Estimates from a network trained on simulations for materials that may not exist.

Rh(111) on AlN(10−10) (wurtzite structure); ML-r²SCAN+rVV10 with HSE06 band edges; Schottky barrier height for electrons: 3.4 eV
PtI2 (2L); ML-r²SCAN+rVV10 (remark: this method failed a lab check); work of separation: 0.31 J m-2
copper in Fm-3m, dilute Pd solute; ML-DFT (r2SCAN); dissolution energy from the elemental solute: -0.3 eV
Mg2InAsN4 in Pnma; ML-DFT (r2SCAN); low-frequency dielectric constant: 9